Estimates, from a fitted model

ML-estimated formation enthalpy [eV atom⁻¹]
In$_5$Br$_9$: -0.91
CeSn: -0.82
K3Ga2: -0.13
I$_5$Zn$_2$: -0.69
Rb3TlH6: -0.19
P2$_1$/c LaAsSe$_4$: -0.99
Co2P4O11: -2.20
KIF$_4$: -2.00
AgFeC$_2$O$_6$: -1.36
KCu13: 0.03
Fe$_{1.42}$Ga$_{1.58}$O$_4$: -1.97
Cr2CH4O10: -1.31
H$_{15}$Pb$_6$O$_{29}$: -0.66
K$_2$Zr$_6$O$_{13}$: -3.54
P6/mmm ScRu$_4$Ga: -0.24
YbMg$_{1.8}$I$_{0.2}$: -0.29
Cd$_2$S$_5$: -0.44
Hf$_{0.89}$Cd$_{0.11}$O$_2$: -3.65
Gd$_2$Sb: -1.02
Ce2In8Ni: -0.45
LuOF: -4.18
Ho$_{10}$In$_{20}$Yb$_9$: -0.58
CPt$_7$: 0.09
Nb4SrO11: -2.99
LaRu: -0.23
GdO$_2$: -3.28
Rb$_2$NaGdCl$_6$: -2.43
EuBr$_3$: -2.03
ordered Hf$_{0.3}$Zr$_{0.7}$Br (P2$_1$/m): -1.32
LiSi2: -0.12
Cs$_6$SiNi$_2$Cl$_{14}$: -1.83
P4/mmm Cs$_2$PdF$_4$: -2.43